Estimated by a model fitted to DFT

compound  theory  work of separation [J/m²]
rhombohedral RbLaS2(0001)/hexagonal CdSe(0001)A interface  estimated r2SCAN+rVV10  0.24